Estimated by a model fitted to DFT

sodium(110) on cubic perovskite-type strontium molybdate(IV) (110) | ML-predicted r2SCAN+rVV10 (remark: this method has passed no lab check, and failed one on pairs that react) | work of interfacial separation per unit area 0.8 J/m2
AgMg(110) on valentinite-type antimony trioxide (100) | ML-predicted r2SCAN+rVV10 (remark: this method failed a lab check: a work of adhesion's change between two substrates) | work of interfacial separation per unit area 0.3 J/m2
trinickel silicide (100)/sodium pentasulfide (001) | ML-predicted r2SCAN+rVV10 (remark: this method failed a lab check: work of separation) | interface separation energy 2.63 J/m2
R-3m MoB2(01-12) on Pm-3m YPt3(100) | ML-predicted r2SCAN+rVV10 | interface separation energy 4.3 J/m2
Ti8C5(01-12)/aluminum antimonide (110) | ML-predicted r2SCAN+rVV10 (remark: this method failed a lab check: work of separation) | interface separation energy 1.81 J/m2
cerium(111) on rhombohedral oxyfluoride-type yttrium oxyfluoride (0001) | ML-predicted r2SCAN+rVV10 (remark: this method failed a lab check: a work of adhesion's change between two substrates) | work of interfacial separation per unit area 0.8 J/m2
aluminum fluoride (11-20)/trigonal germanium dioxide (10-11) | ML-predicted r2SCAN+rVV10 | interface separation energy 1.28 J/m2
P63/mmc Li3As(0001) on I4/mmm Rb2CaH4(001) | ML-predicted r2SCAN+rVV10 | interface separation energy 0.37 J/m2
bismuth oxyselenide (103)/hexagonal copper aluminum oxide (10-10) | ML-predicted r2SCAN+rVV10 | interface separation energy 0.9 J/m2
rubidium tetrafluoroaluminate (001)/CaMg2As2(0001) | ML-predicted r2SCAN+rVV10 | interface separation energy 0.22 J/m2
Sr2Nb5O9(001)/barium zirconate (100) | ML-predicted r2SCAN+rVV10 (remark: this method failed a lab check: work of separation) | interface separation energy 2.71 J/m2
Ca4Bi2O(001)/sodium bromide (100) | ML-predicted r2SCAN+rVV10 | interface separation energy 0.32 J/m2